- Ti₂Ni₉Sb (titanium nickel antimonide) (P4/mmm): ML-r2SCAN meta-GGA transverse sound speed 3.29 km/s